Surrogate-model predictions

Compound & Theory & Remark & Work of separation [J/m²] \\
\hline
cubic TbZn(110)/cubic Mo(100) interface & ML-predicted r2SCAN+rVV10 & - & 3.66 \\
cubic AcH₂(111)/hexagonal SrPd₅(0001) interface & ML-predicted r2SCAN+rVV10 & - & 3.24 \\
tetragonal AgYTe₂(001)/cubic CdO(100) interface & ML-predicted r2SCAN+rVV10 & - & 0.91 \\
tetragonal W₂B(101)/cubic Nb₃Au(111) interface & ML-predicted r2SCAN+rVV10 & - & 5.27 \\
Fm-3m PtIn2(110) on Fm-3m Al(110) & ML-predicted r2SCAN+rVV10 & - & 1.82 \\
tetragonal Pd₄S(100)/orthorhombic Pd₂B(101) interface & ML-predicted r2SCAN+rVV10 & - & 3.78 \\
tetragonal V₅Si₃(100)/cubic ZrN(100) interface & ML-predicted r2SCAN+rVV10 & - & 4.74 \\
trigonal Ag₂F(01-11)/TiO₂(110) (P4₂/mnm) interface & ML-predicted r2SCAN+rVV10 & this method failed a lab check: work of separation & 1.52 \\
P63/mmc V2AlC(0001) on Fd-3m NdMg2(111) & ML-predicted r2SCAN+rVV10 & - & 2.98 \\
cubic HfC(100)/hexagonal Pr(0001) interface & ML-predicted r2SCAN+rVV10 & - & 2.18 \\
InTaO₄(−111) (wolframite type) with a CuPd(110) overlayer & ML-predicted r2SCAN+rVV10 & this method failed a lab check: a work of adhesion's change between two substrates & 1.25 \\
cubic ScAl₃(100)/cubic HfC(100) interface & ML-predicted r2SCAN+rVV10 & - & 2.4 \\
P4/mmm CoPt(100) on R-3m Ge4As2Te7(0001) & ML-predicted r2SCAN+rVV10 & this method failed a lab check: work of separation & 1.81 \\
orthorhombic Pd₃B(010)/cubic LaPt₂(111) interface & ML-predicted r2SCAN+rVV10 & - & 3.44 \\
tetragonal NbP(103)/tetragonal OsAl₂(101) interface & ML-predicted r2SCAN+rVV10 & this method failed a lab check: work of separation & 2.71 \\
cubic Nb₃Au(100)/cubic NaBr(100) interface & ML-predicted r2SCAN+rVV10 & this method failed a lab check: work of separation & 0.69 \\
tetragonal W₂B(211)/tetragonal PbTiO₃(100) interface & ML-predicted r2SCAN+rVV10 & this method failed a lab check: work of separation & 2.38 \\
P-3m1 Sb2Te(0001) on Pm-3n Nb3Sn(111) & ML-predicted r2SCAN+rVV10 & - & 2.27 \\
ThO₂(110) (fluorite type) with a La(111) overlayer & ML-predicted r2SCAN+rVV10 & this method failed a lab check: a work of adhesion's change between two substrates & 1.46 \\
cubic TiIr₃(100)/rhombohedral Bi₂GeTe₄(0001) interface & ML-predicted r2SCAN+rVV10 & this method failed a lab check: work of separation & 2.01 \\
Pm-3m LaCd(100) on Pm-3m SrHg(100) & ML-predicted r2SCAN+rVV10 & - & 2.1 \\
R-3 YI3(0001) on Pnma PbCl2(001) & ML-predicted r2SCAN+rVV10 & - & 0.24 \\
monoclinic HfS₃(001)/tetragonal BaTiO₃(110) interface & ML-predicted r2SCAN+rVV10 & - & 0.33 \\
cubic PdAs₂(100)/rhombohedral KNdS₂(10-14) interface & ML-predicted r2SCAN+rVV10 & this method failed a lab check: work of separation & 0.63 \\